{"compound": "amorphous Te61Ti39 oxide", "method": "ML-r2SCAN with HSE06's shift", "remark": "a learned potential made the glass; this method failed a lab check", "estimated Tauc gap [eV]": 3.58}